Estimates for ideal, clean interfaces

ML-predicted r²SCAN+rVV10 gives bcc V(110) deposited on tetragonal GeO2(100) (remark: this method failed a lab check: work of separation) an interfacial work of separation of 4.77 J/m2.
ML-predicted r²SCAN+rVV10 gives A15 Nb3Te(100) deposited on bcc K(111) an interfacial work of separation of 0.81 J/m2.
ML-predicted r²SCAN+rVV10 predicts that Pm-3m PrHg(110) on R3m MoS2(0001) (remark: this method failed a lab check: work of separation) has an interfacial work of separation of 1.08 J/m2.
ML-predicted r²SCAN+rVV10 gives a Pt(001) coating on MgTiO3(10−14) (remark: this method failed a lab check: a work of adhesion's change between two substrates) an interfacial work of separation of 1.19 J/m2.
ML-predicted r²SCAN+rVV10 predicts that Fd-3m Bi2Ir2O7(111) on Fm-3m Ag(111) has an interfacial work of separation of 1.43 J/m2.
ML-predicted r²SCAN+rVV10 predicts that fcc Ni(111) deposited on monoclinic NbTe2(10-1) has an interfacial work of separation of 1.48 J/m2.
ML-predicted r²SCAN+rVV10 gives Fm-3m Ba2MgWO6(110) on I-42d CuGaS2(101) an interfacial work of separation of 0.6 J/m2.
ML-predicted r²SCAN+rVV10 gives Fm-3m Cu(110) on P21/c Ba2TiO4(10-1) (remark: this method failed a lab check: work of separation) an interfacial work of separation of 1.18 J/m2.
ML-predicted r²SCAN+rVV10 predicts that rhombohedral BaGeF6(11-20) deposited on cubic BP(110) has an interfacial work of separation of 0.24 J/m2.
ML-predicted r²SCAN+rVV10 gives hexagonal NiAs(10-11) deposited on orthorhombic PtSi(011) an interfacial work of separation of 2.42 J/m2.
ML-predicted r²SCAN+rVV10 gives cubic AuZn(110) deposited on cubic Co2MnGa(110) an interfacial work of separation of 3.1 J/m2.
ML-predicted r²SCAN+rVV10 gives Fm-3m PbS(100) on Pmna PdP2O6(010) an interfacial work of separation of 0.55 J/m2.
ML-predicted r²SCAN+rVV10 predicts that cubic GaAs(100) deposited on cubic LiBr(100) has an interfacial work of separation of 0.46 J/m2.
ML-predicted r²SCAN+rVV10 predicts that an Os(0001) coating on B-terminated Ta2B(001) (remark: this method has passed no lab check, and failed one on pairs that react) has an interfacial work of separation of 5.66 J/m2.
ML-predicted r²SCAN+rVV10 gives monoclinic ZrTe3(001) deposited on cubic LaRh2(100) an interfacial work of separation of 1.76 J/m2.
ML-predicted r²SCAN+rVV10 predicts that hexagonal Co(0001) deposited on hexagonal InN(0001)B (remark: this method failed a lab check: work of separation) has an interfacial work of separation of 3.21 J/m2.